Source of all values: a machine-learned model estimating the named method's output, not calculations or measurements. Some random noise has been added.

What does surrogate HSE06 give for the neutral-pair binding energy of F occupying one As site and P substituting for As on neighbouring sites in zinc-blende BAs? 0.52 eV.
Estimated best-site segregation energy for a substitutional B atom at the buried interface of Ti2In5-covered SiGe(001) (remark: an idealized interface) (surrogate r2SCAN): about -0.6 eV.
For reference, the surrogate r2SCAN relaxed work of separation (cost per unit area of detaching the film, with the impurity on the more favourable face) for an interface holding a sheet density of 6.6e14 S atoms per cm² between Pd(111) and OsO2(110) (rutile structure) (remark: not checked against measurements) is 1.48 J/m².
When a single Zr interstitial immediately neighbouring a single Mg atom replacing Si in SiGe (F-43m) is treated with surrogate HSE06, the binding energy (cost of moving the two defects far apart, all species neutral) is 1.92 eV.
Surrogate HSE06 neutral complex binding energy for an interstitial Zr atom and Si substituting for Hf side by side in HfO2 (Pca21): 3.5 eV.
Surrogate HSE06 puts the pair stabilization energy (energy saved by combining two neutral defects into a neutral complex) for zinc-blende InP with a vacant P site sitting right next to substitutional Sb on the In site at 2.1 eV.
